{"formula": "HoSbZr", "sg": "I4/mmm", "xc": "ML-r²SCAN+rVV10", "formation enthalpy [eV/atom]": -0.94}